# Properties predicted by machine learning for real and hypothetical materials (not calculations)

ML-r2SCAN+rVV10 shifted to the HSE06 gap run on potassium tantalum sulfide (KTaS6) in Cc finished: theoretical maximum power conversion efficiency of a 0.5 μm thick solar cell from direct absorption = 8.6 %
ML-r2SCAN shifted to the HSE06 gap run on calcium hafnium zirconium oxide (CaHfZr2O8) in Pc finished: theoretical maximum power conversion efficiency of a 0.5 μm thick solar cell from direct absorption = 0.1 %
ML-r2SCAN shifted to the HSE06 gap run on lithium silver zinc fluoride (LiAgZn2F6) in R3 finished: theoretical maximum power conversion efficiency of a 0.5 μm thick solar cell from direct absorption = 0.0 %
ML-r2SCAN+rVV10 shifted to the HSE06 gap run on (NH4)2MoO4 in C2/m finished: theoretical maximum power conversion efficiency of a 0.5 μm thick solar cell from direct absorption = 0.0 %